Approximate values from a learned model for possibly hypothetical materials:

At the ML-r2SCAN with HSE06's shift level, amorphous 55.7ZnO·18.4Ga2O3·17.7SnO2·8.2Ta2O5 (remark: a learned potential made the glass; this method failed a lab check) shows a refractive index at 633 nm of 1.995.